| compound | symmetry | case | method | remark | result |
|---|---|---|---|---|---|
| thallium copper gold oxide Tl2CuAuO2 | F222, #22 | - | ML-r2SCAN+U | - | shear modulus 7.9 GPa |
| cerium titanium oxide CeTiO4 | I41/a, #88 | - | ML-r2SCAN | - | estimated band gap 2.01 eV |
| PoO2 | Fm-3m | Nb on Po's site | ML-HSE06 | further charges may be stable | transition level above valence band (+1/0) 2.57 eV |
| crystalline Ti3HfC4/amorphous Al2O3 interface | - | - | ML-r2SCAN | a learned potential made the glass | unrelaxed work of separation 1.43 J/m² |
| tetragonal CdZnTe2(001) [zincblende (100)]/cubic PbSe(110) heterojunction | - | - | ML-r2SCAN+rVV10 with HSE06 band edges | - | valence offset (film less substrate) 0.02 eV |
| Sr3TiO5 | I4/mcm | - | ML-HSE06 | - | electronic permittivity 3.44 |
| Sb6H4Cl2F2NiS | Pmma, #51 | - | ML-r2SCAN+rVV10 | - | hole mass 0.59 m_e |
| LiLa4SnIn2 intermetallic | I4/mcm, #140 | - | ML-r2SCAN | - | bulk modulus 44.4 GPa |
| potassium lead telluride K2PbTe2 | Cmc21, #36 | (100) surface, from the bulk band edges | ML-HSE06 | - | ionization potential 4.63 eV |
| potassium calcium bromide K2CaBr4 | Pbam, #55 | - | ML-r2SCANh | - | static dielectric constant 6.11 |
| Tl2Ge2O7 | C2/m, #12 | (100) surface | ML-r2SCAN | - | ionization potential 7.69 eV |
| a-GaSbTe (atomic ratio Ga:Sb:Te = 53:12:35) | - | - | ML-r2SCAN+rVV10 | a learned potential made the glass | formation energy -0.15 eV/atom |
| gallium aluminum antimonide Ga6Al7Sb13 | R3, #146 | H in an interstitial position (H(i)) | an ML model of the study of a defect (r2SCAN+rVV10, against HSE06's band edges) | further charges may be stable | defect's formation energy in mid-gap, under the growth that favours it 1.58 eV |
| C8H8ClNO2 | P21, #4 | (001) surface, from the bulk band edges | ML-r2SCAN | - | ionization potential 5.84 eV |
| La8NiZn7C8 | Cm | - | ML-r2SCAN | - | estimated band gap 0.00 eV |
| cubic AlP(100)/tetragonal Sr2TiO4(001) heterojunction | - | - | ML-r2SCAN+rVV10 with HSE06 band edges | - | valence offset (film less substrate) 2.65 eV |
| AlAsO4 | P3121 | - | ML-r2SCAN | - | static dielectric constant 4.96 |
| Hf(0001) on CaZrO3(001) (orthorhombic perovskite structure) | - | - | ML-r2SCAN+rVV10 with HSE06 band edges | - | electron barrier 0.86 eV |
| ZnO(000-1) covered by Ti3Ir | - | - | ML-r2SCAN | - | interface energy -4.34 J/m² |
| palladium copper silicide PdCu2Si2 | I4/mmm, #139 | - | ML-r2SCAN | - | shear modulus 39.3 GPa |
| Ga2AsSb(110) covered by Rh | - | - | ML-r2SCAN | - | interface energy -0.45 J/m² |
| dysprosium sulfide Dy2S3 | Ia-3, #206 | - | ML-r2SCAN | - | bulk modulus 71 GPa |
| a-Zn–Sc–O–N (49.9 at.% Zn, 3.8 at.% Sc, 27.8 at.% O and 18.5 at.% N) | - | - | ML-r2SCAN with HSE06's shift | a learned potential made the glass; this method failed a lab check | estimated Tauc gap 1.99 eV |
| lithium tin selenide LiSnSe2 | P-1, #2 | temp. 300 K | ML-r2SCAN | - | isotopically pure lattice thermal conductivity 0.90 W/(m K) |
| amorphous As38Se51S11 | - | - | ML-r2SCAN with HSE06's shift | a learned potential made the glass; this method failed a lab check | estimated Tauc gap 1.62 eV |
| zinc zirconium nitride ZnZr4N5 | I4/m, #87 | - | ML-r2SCAN | - | formation energy -1.60 eV per atom |
| Ge3(BF4)F5 | P3m1, #156 | - | ML-r2SCAN and r2SCAN+rVV10 | - | electronic permittivity 2.49 |
| Ra4Te3S | R-3m | - | ML-r2SCAN+rVV10 | - | hole mass 0.92 m_e |
| potassium copper tungsten sulfide KCu3WS4 | Ibam, #72 | - | ML-DD-r2SCANH with spin-orbit coupling | - | estimated band gap 1.92 eV |
| amorphous As50Ga42W8 oxide | - | - | ML-r2SCAN+rVV10 | a learned potential made the glass | density 4.48 g/cm³ |
| aluminum gallium arsenide AlGaAs2 | P32, #145 | Fe at the Ga position (FeGa) | ML-HSE06 | further charges may be stable | transition level above valence band (0/-1) 0.55 eV |
| yttrium niobium nitride Y3NbN4 | Cmmm, #65 | (111) surface | ML-r2SCAN | - | work function 1.88 eV |